ML-DFT-r2SCAN predicts that MoRh (space group P4/nmm) has a maximum phonon frequency of 276 1/cm.

ML-r2SCAN shifted to the HSE06 gap gives Fr₃Al₂F₉ (space group P6₃/mmc) a long-wavelength limit of the optical refractive index n_∞ of 1.484.

ML-r2SCAN+rVV10 with HSE06 band edges gives a MAX-phase Ti₂GaN (0001) contact on orthorhombic Gd₃NbO₇ (111), fit 2 (remark: this method failed a lab check; 4f levels left out) a Schottky barrier Φ_p of 3.69 eV.

ML-DFT-r2SCAN gives Zr₂MoPt (space group Ama2) an ε″ (interband, 0.75 eV) of 67.

ML-r2SCAN + SOC predicts that Cs₃AsF₈ (space group P1) has a conduction-band spin splitting of 0.0 meV.

ML-DFT-r2SCAN predicts that Mo₆MnRu₅ (space group Immm) has a ρ × λ (best axis) of 9.9 ×10⁻¹⁶ Ω m².

ML-DFT-r2SCAN predicts that Nd₄F₂O₇ (space group C2/m) has a conduction-band effective mass along c of 1.21 m_e.

ML-r2SCAN+U predicts that ZnFeInO₄ (space group P2/m) has a θ_D (from mean phonon frequency) of 639 K.

ML-DFT-r2SCAN gives NbMnB2 (space group Amm2) (remark: probably metallic, and in good metals electrons carry most of the heat) a minimum phonon thermal conductivity of 2.21 W/m·K.

ML-r2SCAN+rVV10 gives a film of spinel Mg₂GeO₄ (110) on rhombohedral TlSbTe₂ (101̄1) a potential step due to the interface dipole of 0.57 eV.

ML-DFT-r2SCAN predicts that SrMg₉Ag₂ (space group I4₁/amd) has an absorptive part ε_2 of the interband dielectric function averaged from 800 to 2500 nm of 58.5.

ML-r2SCAN+rVV10 predicts that C6H5Ag2BrO5S (space group P21/c) has a hole effective mass along the c axis of 2.13 m_e.